Predictions of a model fitted to DFT for possibly hypothetical materials:

Crystal; Functional; Remark; Hole barrier from the first layer into the second [eV]
interface of lead titanate with LaSc0.5Ga0.5O3 grown on CaTiO3(001); an ML model of a dielectric-dependent hybrid with spin–orbit coupling; this method failed a lab check; 1.3
β-Al0.75Ga1.25O3/β-Al1.25Ga0.75O3 on β-Ga2O3(001); an ML model of a dielectric-dependent hybrid with spin–orbit coupling; this method failed a lab check; 0.1